amorphous Sb31Se32Te37 | ML-r2SCAN+rVV10 (remark: a learned potential made the glass) | elastic modulus (E): 20.2 GPa
Al–Si–Ti–Ba–O glass (20.8 at.% Al, 8.7 at.% Si, 5.3 at.% Ti, 3 at.% Ba and 62.2 at.% O) | ML-r2SCAN+rVV10 (remark: a learned potential made the glass) | elastic modulus (E): 100 GPa
C:H glass (48 at.% C and 52 at.% H, mass density 2.627 g cm⁻³) | ML-r2SCAN+rVV10 (remark: a learned potential made the glass) | elastic modulus (E): 474 GPa
amorphous In57Ga17La14Hf12 oxide | ML-r2SCAN+rVV10 (remark: a learned potential made the glass) | elastic modulus (E): 105 GPa
B–Nb–O glass (27.3 at.% B, 9.1 at.% Nb and 63.6 at.% O) | ML-r2SCAN+rVV10 (remark: a learned potential made the glass) | elastic modulus (E): 42.3 GPa
Ti–Sn–In–O glass (15.3 at.% Ti, 15.3 at.% Sn, 3.4 at.% In and 66.1 at.% O) | ML-r2SCAN+rVV10 (remark: a learned potential made the glass) | elastic modulus (E): 123 GPa
a-Co0.53Zr0.32S0.15 | ML-r2SCAN (remark: a learned potential made the glass; the modulus is about 15% above a fully relaxed glass's) | elastic modulus (E): 123 GPa
Si–Al–O–N glass (27.3 at.% Si, 11.7 at.% Al, 38.4 at.% O and 22.6 at.% N) | ML-r2SCAN+rVV10 (remark: a learned potential made the glass) | elastic modulus (E): 150 GPa